Rough figures, taken from calculations and perturbed at random.

For a nearest-neighbor N_O–V_Ga pair in ZnGaInO4 (No. 10, an ordered alloy) (remark: the host may rearrange around N_O–v_Ga(+2); the host may rearrange around N_O–v_Ga(+1)), the approximate HSE06 (+/2+) defect level above the top of the valence band is about 2.21 eV.
The value we adopt for the approximate HSE06 (2-/-) defect level above the top of the valence band of a nearest-neighbor Si_Hf–Ti_Hf pair in baddeleyite-type HfO2 is about 4.87 eV.
System: V_Si in zincblende SiGe (an ordered alloy); functional: approximate HSE06; (0/+) defect level above the top of the valence band: about -0.1 eV.
Approximate HSE06 | F substituting for C paired with vanadium substituting for Si in 4H-SiC (remark: at or just beyond a band edge in HSE06) | (2-/-) defect level above the top of the valence band | about 2.49 eV
In the approximate HSE06 description of a nearest-neighbor F_O–F_O pair in alpha-quartz GeO2, the (0/2+) defect level above the top of the valence band is about 3.26 eV.
Here the (-/0) defect level above the top of the valence band for a nearest-neighbor F_O–Zr_Sc pair in cubic Sc2O3 (No. 206) is given by approximate r2SCAN as 4.39 eV.
Approximate PBE0 (0/2+) defect level above the top of the valence band for N on O's site next to N on O's site in rutile SnO2 (P42/mnm): about 2.24 eV.
Approximate r2SCAN predicts the (2-/0) defect level above the top of the valence band for a nearest-neighbor La_Hf–N_O pair in o-HfO2 (No. 29) to be 1.78 eV.
